{"compound": "trigonal BaMg2Bi2(0001)/cubic ZnAl2O4(111)", "method": "ML-r2SCAN+rVV10 with HSE06 band edges", "valence band offset Ev(film) − Ev(substrate) [eV]": 4.27}
{"compound": "sodalite-type Ca4Al6O13(100)/hexagonal ZnO(0001)A", "method": "ML-r2SCAN+rVV10 with HSE06 band edges", "valence band offset Ev(film) − Ev(substrate) [eV]": -0.81}
{"compound": "orthorhombic GeSe(100)/cubic PbTe(100)", "method": "ML-r2SCAN+rVV10 with HSE06 band edges", "valence band offset Ev(film) − Ev(substrate) [eV]": -0.08}
{"compound": "rhombohedral CuInO2(01-12)/monoclinic Ba3P14(010)", "method": "ML-r2SCAN+rVV10 with HSE06 band edges", "valence band offset Ev(film) − Ev(substrate) [eV]": 0.12}
{"compound": "monoclinic HfSe3(001)/tetragonal PbTiO3(100)", "method": "ML-r2SCAN+rVV10 with HSE06 band edges", "valence band offset Ev(film) − Ev(substrate) [eV]": -0.10}
{"compound": "P-3m1 Rb2PtC2(10-10) on P63mc CdSe(0001)A", "method": "ML-r2SCAN+rVV10 with HSE06 band edges", "valence band offset Ev(film) − Ev(substrate) [eV]": 1.44}
{"compound": "cubic BP(110)/monoclinic ZrS3(001)", "method": "ML-r2SCAN+rVV10 with HSE06 band edges", "valence band offset Ev(film) − Ev(substrate) [eV]": 0.69}
{"compound": "Fm-3m Cs2PtCl6(110) on Amm2 BaTiO3(100), fit 2", "method": "ML-r2SCAN+rVV10 with HSE06 band edges", "valence band offset Ev(film) − Ev(substrate) [eV]": -0.75}
{"compound": "hexagonal TlInS2(10-12)/cubic CdSe(111)A", "method": "ML-r2SCAN+rVV10 with HSE06 band edges", "valence band offset Ev(film) − Ev(substrate) [eV]": 0.35}
{"compound": "orthorhombic CaTiO3(010)/cubic VFeSb(100)", "method": "ML-r2SCAN+rVV10 with HSE06 band edges", "valence band offset Ev(film) − Ev(substrate) [eV]": -2.61}
{"compound": "P-3m1 BaMg2Sb2(0001) on Fd-3m CoCr2O4(110)", "method": "ML-r2SCAN+rVV10 with HSE06 band edges", "valence band offset Ev(film) − Ev(substrate) [eV]": 1.87}
{"compound": "monoclinic ScAl3N4(010) [wurtzite (11-20)]/orthorhombic perovskite GdGaO3(001)", "method": "ML-r2SCAN+rVV10 with HSE06 band edges", "remark": "4f levels left out", "valence band offset Ev(film) − Ev(substrate) [eV]": 1.39}
{"compound": "Pm-3m CsPbCl3(100) on Pm-3m BaZrO3(110)", "method": "ML-r2SCAN+rVV10 with HSE06 band edges", "valence band offset Ev(film) − Ev(substrate) [eV]": 1.90}
{"compound": "skutterudite IrAs3(110)/trigonal BaMg2P2(10-11)", "method": "ML-r2SCAN+rVV10 with HSE06 band edges", "valence band offset Ev(film) − Ev(substrate) [eV]": 1.35}
{"compound": "tetragonal CdSiAs2(110)/t-HfO2(001)", "method": "ML-r2SCAN+rVV10 with HSE06 band edges", "valence band offset Ev(film) − Ev(substrate) [eV]": 3.93}
{"compound": "trigonal BaSb2O6(10-11)/triclinic Mg2V2O7(001)", "method": "ML-r2SCAN+rVV10 with HSE06 band edges", "valence band offset Ev(film) − Ev(substrate) [eV]": -0.24}